Estimates, from a fitted model

Columns: ML-estimated band gap [electron-volts]; ML-estimated mean atomic volume [Å³]; ML-estimated ion-clamped dielectric constant; ML-estimated thermal conductivity [W/(m K)]
Ba3 F1 O10 P3 = 7.24 15.80 2.59 1.54
As2 Ba1 Mn2 S8 [I4₁/acd, No. 142] = 1.88 23.4 6.3 1.10
RbCuZr₀.₈₅Nb₀.₁₅Se₃ = 0.89 25.1 8.0 0.78
Bi₁.₇₅Sb₀.₂₅Te₁.₅Se₁.₅ = 0.23 30.8 29.1 0.75
Ba₃Gd₁.₈₅Dy₀.₁₅Ta₄S₁₆ = 1.64 23.6 7.4 0.73
Ba1 Hg2 Se4 = 1.76 29.3 7.5 0.382
GeBa2Se3 = 2.09 31.4 6.4 0.80
Ag1 S2 Tl1 = 1.31 25.0 7.9 1.06